## BaSrBiI [R3m]
ML-r2SCAN+rVV10 results
G: 13.4 GPa

## HfZr₂N₂H [P3̄m1]
ML-r2SCAN+rVV10 results
G: 119 GPa

## Sc₂AgC [R3̄m]
ML-DFT-r2SCAN results
G: 41.6 GPa

## HoZr₅B₂Ru₃Au₃ [P4/m]
ML-DFT-r2SCAN results
G: 69 GPa

## CsNa3Ga4Te8 [P21]
ML-r2SCAN+rVV10 results
G: 9.5 GPa

## LiAlP₂S₆ [C2/c]
ML-r2SCAN+rVV10 results
G: 19.1 GPa

## CdPd₃O₄ [Pm3̄n]
ML-DFT-r2SCAN results
G: 47.8 GPa

## Hf2Zn6MoRh [I4/mmm]
ML-r2SCAN+rVV10 results
G: 60 GPa

## Zr5CoBi3 [P63/mcm]
ML-DFT-PBEsol results
G: 58 GPa

## Ra2Sr3Co3Ge6Pt [Cmcm]
ML-r2SCAN+rVV10 results
G: 29.9 GPa

## CaBi₂SiO₆ [P4₂/mcm]
ML-DFT-r2SCAN results
G: 43.9 GPa

## Y₂PtNiIr₂Al₂ [P4̄m2]
ML-DFT-r2SCAN results
G: 37.4 GPa